Ag2BaSiTe3S (P1, No. 1) by ML-r2SCAN meta-GGA => r2SCAN Eg w/o SOC 0.60 eV
Rh3Cu4 intermetallic (I4/mmm, No. 139) by ML-r2SCAN meta-GGA => elastic modulus (E) 207 GPa
CaMgMo2O8 (I-4m2) by ML-r2SCAN with spin–orbit coupling => valence-band spin-splitting constant 0.0353 eV Å
beryllium aluminum chromium oxide (BeAlCrO4) (Pnma, No. 62) by ML-r2SCAN+U shifted to the HSE06 gap => Abbe number (νd) 51.7